{"compound": "W0.76In0.17Ge0.07Ox glass", "method": "ML-r²SCAN+rVV10", "remark": "a learned potential made the glass", "formation energy [eV/atom]": -2.16}
{"compound": "Ti0.48B0.42P0.1Ox glass", "method": "ML-r²SCAN+rVV10", "remark": "a learned potential made the glass", "Young's modulus [GPa]": 70}